Estimated by a model fitted to DFT

## hexagonal Be(0001) grown on hexagonal Hf2S(10-10)
estimated r2SCAN+rVV10 results
work per unit area to separate the interface into two free surfaces: 2.25 J m⁻²

## P-43m Cu3VS4(110) on F-43m ZnS(110)
estimated r2SCAN+rVV10 results
work per unit area to separate the interface into two free surfaces: 0.86 J m⁻²

## fcc Pt(110) grown on tetragonal Bi2O2Se(112)
estimated r2SCAN+rVV10 results
remark: this method failed a lab check: work of separation
work per unit area to separate the interface into two free surfaces: 1.86 J m⁻²

## tetragonal YB4(110) grown on tetragonal ThOTe(001)
estimated r2SCAN+rVV10 results
remark: this method failed a lab check: work of separation
work per unit area to separate the interface into two free surfaces: 1.01 J m⁻²

## film of Ni(111) on Li2O(110) (antifluorite structure)
estimated r2SCAN+rVV10 results
remark: this method failed a lab check: a work of adhesion's change between two substrates
reversible work per unit area to separate the interface into two free surfaces: 1.37 J m⁻²

## Fm-3m ScS(100) on Pmc21 AlGaN2(100) [wurtzite (11-20)]
estimated r2SCAN+rVV10 results
remark: this method failed a lab check: work of separation
work per unit area to separate the interface into two free surfaces: 2.44 J m⁻²

## L12 ScRh3(100) grown on rock-salt InTe(111)
estimated r2SCAN+rVV10 results
work per unit area to separate the interface into two free surfaces: 2.63 J m⁻²

## chalcopyrite MgGeAs2(001) grown on rhombohedral CuInO2(11-20)
estimated r2SCAN+rVV10 results
work per unit area to separate the interface into two free surfaces: 1.72 J m⁻²